largely disordered PtTl on an a-Al2O3 substrate, with 2 O/nm² at the interface
functional: ML-r2SCAN
remark: a learned potential made the glass; this method failed a lab check
effective gate work function φm,eff: 4.9 eV

triclinic TaRe5Te8 (P1), Te and Ta on each other's sites, charge: 0
functional: ML-r2SCAN
total energy change on exchanging the positions of two nearby atoms: 3.7 eV

rhombohedral Tm9TiAl6N7 (R-3m)
functional: ML-r2SCAN
formation energy: -1.4 eV/atom

amorphous Sb34Te37Se29
functional: ML-r2SCAN with HSE06's shift
remark: a learned potential made the glass; this method failed a lab check
estimated band gap energy by the Tauc method: 0.8 eV

junction between AlAsP (50% P) and In0.125Al0.1875Ga0.6875As, coherently strained to (001)-oriented GaAs
functional: ML-HSE06 + spin-orbit coupling
remark: this method failed a lab check
valence band offset of AlAs0.5P0.5 with respect to In0.125Al0.1875Ga0.6875As: -0.7 eV

Ba2Sr5Au4 (C2/m)
functional: ML-r2SCAN
estimated electronic band gap: 0.0 eV

FeMnTeO6 (P42nm)
functional: ML-HSE06
ε∞: 5.7

tetragonal LiCuGa2S4 (I-4), (102) face, from the bulk band edges
functional: ML-HSE06
ionization potential (IP): 6.3 eV